Surrogate-model predictions

rhombohedral LAO in R-3c, #167, nickel at the lanthanum position adjacent to fluorine at an interstitial site by ML-estimated HSE06 (remark: shallow levels aren't counted) -> ε(3-/4-) − Ev 4.89 eV
monoclinic hafnia, arsenic at the hafnium position adjacent to strontium at the hafnium position by estimated HSE06 (remark: shallow levels aren't counted) -> ε(3-/5-) − Ev 5.3 eV
BN in F-43m, In on B's site next to interstitial Na by ML-estimated HSE06 (remark: shallow levels aren't counted) -> ε(0/-) − Ev 5.59 eV
wurtzite GaN in P63mc, interstitial F next to interstitial Na by ML-estimated HSE06 (remark: shallow levels aren't counted) -> ε(2+/+) − Ev 0.29 eV
GaAs (gallium(III) arsenide), manganese at the gallium position adjacent to sulfur at the arsenic position by ML-HSE06 (remark: shallow levels aren't counted) -> ε(+/0) − Ev 0.03 eV
low quartz (silicon dioxide), fluorine at an interstitial site adjacent to lithium at an interstitial site by ML-estimated HSE06 (remark: shallow levels aren't counted) -> ε(+/0) − Ev 0.77 eV
beta-Ga2O3 in C2/m, P on O's site next to a vacancy of Ga by ML-estimated HSE06 (remark: shallow levels aren't counted) -> ε(2-/4-) − Ev 3.97 eV
monoclinic ZrO2 in P21/c, As on O's site next to a vacancy of O by ML-HSE06 (remark: shallow levels aren't counted) -> ε(7+/5+) − Ev 1.37 eV
C-type yttria, carbon at the yttrium position adjacent to gallium at the yttrium position by ML-HSE06 (remark: shallow levels aren't counted) -> ε(4-/5-) − Ev 5.54 eV
ceria (CeO2) in Fm-3m, Na on Ce's site next to Re on Ce's site by ML-predicted HSE06 (remark: shallow levels aren't counted) -> ε(2+/+) − Ev 0.93 eV
ordered Hf0.5Zr0.5O2 in Pc, #7, selenium at the oxygen position adjacent to tellurium at the oxygen position, chemically ordered alloy by estimated HSE06 (remark: shallow levels aren't counted) -> ε(0/2-) − Ev 5.17 eV
MgO (magnesia), carbon at the oxygen position adjacent to the oxygen vacancy by ML-estimated HSE06 (remark: shallow levels aren't counted) -> ε(6+/4+) − Ev 0.92 eV
tungstenite (tungsten disulphide) in P63/mmc, #194, copper at the tungsten position adjacent to tantalum at the tungsten position by estimated HSE06 (remark: shallow levels aren't counted) -> ε(0/-) − Ev 0.16 eV
hexagonal La2O3 in P-3m1, C on O's site next to Zn on La's site by ML-predicted HSE06 (remark: shallow levels aren't counted) -> ε(2-/3-) − Ev 3.82 eV
4H-SiC in P63mc, B on C's site next to S on Si's site by estimated HSE06 (remark: shallow levels aren't counted) -> ε(0/-) − Ev 2.91 eV
wurtzite AlN in P63mc, Ba on Al's site next to Mn on Al's site by ML-estimated HSE06 (remark: shallow levels aren't counted) -> ε(-/2-) − Ev 3.27 eV
Ge (germanium), aluminum on a lattice site adjacent to indium on a lattice site by ML-estimated HSE06 (remark: shallow levels aren't counted) -> ε(0/-) − Ev 0.15 eV
Si (silicon), tellurium on a lattice site adjacent to lithium at an interstitial site by estimated HSE06 (remark: shallow levels aren't counted) -> ε(3+/2+) − Ev 0.23 eV
InP (indium(III) phosphide), boron at the indium position adjacent to fluorine at an interstitial site by estimated HSE06 (remark: shallow levels aren't counted) -> ε(+/0) − Ev 0.48 eV
CaF2 in Fm-3m, Li on Ca's site next to Si on Ca's site by ML-HSE06 (remark: shallow levels aren't counted) -> ε(-/3-) − Ev 8.81 eV
alpha-aluminum oxide, antisite aluminum on the oxygen sublattice adjacent to iron at the aluminum position by ML-estimated HSE06 (remark: shallow levels aren't counted) -> ε(2+/+) − Ev 4.03 eV
tetragonal SrTiO3 in I4/mcm, Ca on Ti's site next to Sn on Ti's site by ML-estimated HSE06 (remark: shallow levels aren't counted) -> ε(0/2-) − Ev 0.87 eV
α-quartz germania in P3121, #152, hafnium at the germanium position adjacent to manganese at an interstitial site by ML-estimated HSE06 (remark: shallow levels aren't counted) -> ε(2+/+) − Ev 2.77 eV
tetragonal rutile stannic oxide, tin vacancy adjacent to manganese at an interstitial site by ML-HSE06 (remark: shallow levels aren't counted) -> ε(+/-) − Ev 1.92 eV
β-Si3N4 in P63/m, Na on Si's site next to Na on Si's site by ML-estimated HSE06 (remark: shallow levels aren't counted) -> ε(+/0) − Ev 0.39 eV
sinoite (disilicon dinitride oxide), titanium at the silicon position adjacent to sodium at an interstitial site by surrogate HSE06 (remark: shallow levels aren't counted) -> ε(+/0) − Ev 3.5 eV
InGaZnO4 (IGZO) in P2/m, #10, calcium at the zinc position adjacent to vanadium at an interstitial site, chemically ordered alloy by estimated HSE06 (remark: shallow levels aren't counted) -> ε(+/0) − Ev 2.87 eV
C-type scandia, fluorine at the oxygen position adjacent to nitrogen at the oxygen position by ML-estimated HSE06 (remark: shallow levels aren't counted) -> ε(5+/3+) − Ev 1.05 eV